These calculated values have been blurred a little, so none is exact.

The approximate HSE06 functional places the binding energy (positive if they attract) (Fermi level at the conduction band's bottom) for a Ga–Si defect pair ($\mathrm{Ga_{Ge}}$–$\mathrm{Si_{Ge}}$) in Ge at about -0.03 eV.
For F on O's site next to interstitial F in bixbyite In2O3 (Ia-3) (remark: F_i(+1) can rearrange into a lower defect; F_i can rearrange into a lower defect), the binding energy (positive if they attract) (Fermi level at the host's own trapped hole's level) expected from approximate HSE06 is about -0.31 eV.
Result for a Mo–H defect pair ($\mathrm{Mo_{In}}$–$\mathrm{H_{i}}$) in cubic In$_2$O$_3$, approximate HSE06 level, binding energy (positive if they attract) (Mo_In(+1) + H_i(+1) → Mo_In–H_i(+2)): -0.2 eV.
Question: For a Bi–F defect pair ($\mathrm{Bi_{Ge}}$–$\mathrm{F_{i}}$) in Ge, what is the binding energy (positive if they attract) (Fermi level at mid-gap) in approximate HSE06? Answer: about 0.6 eV.
This section concerns a Ta–H defect pair ($\mathrm{Ta_{Hf}}$–$\mathrm{H_{i}}$) in ordered Hf$_{0.5}$Zr$_{0.5}$O$_2$ (Pc, monoclinic, ordered alloy), whose binding energy (positive if they attract) (Ta_Hf(0) + H_i(-1) → Ta_Hf–H_i(-1)) in approximate HSE06 is about 0.25 eV.
With exchange and correlation described by approximate HSE06, the binding energy (positive if they attract) (S_Si(0) + Cl_i(0) → S_Si–Cl_i(0)) for S on Si's site next to interstitial Cl in diamond cubic Si (Fd-3m) is about 2.27 eV.
Property: binding energy (positive if they attract) (B_Mg(+1) + N_O(+3) → B_Mg–N_O(+4)); system: B on Mg's site next to N on O's site in MgO (Fm-3m) (remark: B_Mg–N_O(+4) has rearranged away from the named sites; B_Mg–N_O(+4) may not be converged); approximate HSE06 value: about 3.16 eV.
Q: What is the approximate PBE0 binding energy (positive if they attract) (Fe_Ga(0) + Li_Ga(-1) → Fe_Ga–Li_Ga(-1)) for a Fe–Li defect pair ($\mathrm{Fe_{Ga}}$–$\mathrm{Li_{Ga}}$) in β-Ga$_2$O$_3$ (C2/m, monoclinic)? A: about 0.48 eV.
For a S–vacancy defect pair ($\mathrm{S_{O}}$–$\mathrm{Va_{O}}$) in alpha-quartz SiO$_2$ (P3$_2$21, trigonal), approximate HSE06 gives the binding energy (positive if they attract) (Fermi level at mid-gap) as 0.3 eV.
In the case of C on Ga's site next to C on N's site in wurtzite GaN (P63mc) (remark: the host may rearrange around C_Ga–C_N(+3)), the binding energy (positive if they attract) (C_Ga(+2) + C_N(+1) → C_Ga–C_N(+3)) from approximate r²SCAN is 1.5 eV.
When C on O's site next to Ge on Zr's site in monoclinic ZrO2 (P21/c) is treated with approximate HSE06, the binding energy (positive if they attract) (Fermi level at mid-gap) is about 2.60 eV.
Approximate PBE0 | a Ca–La defect pair ($\mathrm{Ca_{Al}}$–$\mathrm{La_{Al}}$) in sapphire (Al$_2$O$_3$) | binding energy (positive if they attract) (Ca_Al(-1) + La_Al(0) → Ca_Al–La_Al(-1)) | about 0.0 eV
As for a Zn–Zr defect pair ($\mathrm{Zn_{Al}}$–$\mathrm{Zr_{Al}}$) in α-Al$_2$O$_3$, the binding energy (positive if they attract) (Zn_Al(-1) + Zr_Al(0) → Zn_Al–Zr_Al(-1)) with approximate PBE0 comes out at about 0.4 eV.
Applied to an Al–Y defect pair ($\mathrm{Al_{Hf}}$–$\mathrm{Y_{Hf}}$) in o-HfO$_2$ (Pca2$_1$, orthorhombic) (remark: the host may rearrange around Al_Hf–Y_Hf(+1); the host may rearrange around Al_Hf(+1)), approximate HSE06 gives the binding energy (positive if they attract) (Al_Hf(+1) + Y_Hf(0) → Al_Hf–Y_Hf(+1)) as about 1.4 eV.
For Al on La's site next to N on O's site in hexagonal La2O3 (P-3m1), the binding energy (positive if they attract) (Al_La(0) + N_O(-1) → Al_La–N_O(-1)) expected from approximate HSE06 is 0.34 eV.
Applied to a Ba–Li defect pair ($\mathrm{Ba_{Hf}}$–$\mathrm{Li_{i}}$) in monoclinic HfO$_2$ (P2$_1$/c, monoclinic) (remark: the host may rearrange around Ba_Hf–Li_i(+1); the host may rearrange around Ba_Hf(0)), approximate PBE0 gives the binding energy (positive if they attract) (Ba_Hf(0) + Li_i(+1) → Ba_Hf–Li_i(+1)) as -0.09 eV.
